# Values estimated by a neural network

Nb₂MgRa₃O₉ (P3̄m1, trigonal), substitutional vanadium impurity at the Nb site / ML-HSE06 hybrid DFT (remark: further charges may be stable) / E(0/-) - E_VBM 2.70 eV
Ac2Ge6Mo2O17 (P1), Mo on Ge's site / ML-r2SCAN with HSE06 band edges (remark: further charges may be stable) / E(0/-) - E_VBM 2.59 eV
ZnP₂ (P4₃2₁2, tetragonal), substitutional Ge impurity at the P site (GeP) / ML-HSE06 hybrid DFT (remark: further charges may be stable) / E(0/-) - E_VBM 0.86 eV
Zn₂MgS₃ (Imm2, orthorhombic), substitutional Li impurity at the Mg site (LiMg) / ML-DD-RSH-CAM (remark: further charges may be stable) / E(0/-) - E_VBM 0.88 eV
InBa₃Se₄Br (I4/mcm, tetragonal), substitutional N impurity at the Se site (NSe) / ML-DD-RSH-CAM (remark: further charges may be stable) / E(0/-) - E_VBM 1.87 eV
InAl3Sb4 (P-43m), Sb on In's site / ML-DD-RSH-CAM (remark: further charges may be stable) / E(0/-) - E_VBM 1.66 eV
Li₂O₂ (P6₃/mmc, hexagonal), interstitial H (Hᵢ) / ML-r2SCAN with HSE06 band edges (remark: further charges may be stable) / E(0/-) - E_VBM 1.48 eV
Au₂Sr₄BaO₈ (I4/mmm, tetragonal), substitutional Li impurity at the Sr site (LiSr) / ML-HSE06 hybrid DFT (remark: further charges may be stable) / E(0/-) - E_VBM 0.38 eV
PtS₂ (R3̄m, rhombohedral), substitutional N impurity at the S site (NS) / ML-r2SCAN+rVV10 with HSE06 band edges (remark: further charges may be stable) / E(0/-) - E_VBM 1.43 eV
Li3PO4 (Pmn21), C on O's site / ML-HSE06 hybrid DFT (remark: further charges may be stable) / E(0/-) - E_VBM 4.99 eV
PbSb2S4 (Pnma), Pb vacancy / ML-HSE06 hybrid DFT (remark: further charges may be stable) / E(0/-) - E_VBM 0.18 eV
Mg₁₅CuS₁₆ (I4/mmm, tetragonal), S-on-Mg antisite (SMg) / ML-r2SCAN+rVV10 with HSE06 band edges (remark: further charges may be stable) / E(0/-) - E_VBM 1.37 eV
ZnCd₂Se₂S (Cmc2₁, orthorhombic), substitutional Li impurity at the Zn site (LiZn) / ML-r2SCAN+rVV10 with HSE06 band edges (remark: further charges may be stable) / E(0/-) - E_VBM 0.15 eV
CuLaSe₂ (P2₁/c, monoclinic), substitutional N impurity at the Se site (NSe) / ML-HSE06 hybrid DFT (remark: further charges may be stable) / E(0/-) - E_VBM 0.00 eV
Al₃Na₄Ge₃HO₁₂ (P4̄3n, cubic), substitutional C impurity at the O site (CO) / ML-HSE06 hybrid DFT (remark: further charges may be stable) / E(0/-) - E_VBM 4.15 eV
Ca₂PO₃V (Pnma, orthorhombic), substitutional Li impurity at the Ca site (Li_Ca) / ML-DD-RSH-CAM (remark: further charges may be stable) / E(0/-) - E_VBM 0.52 eV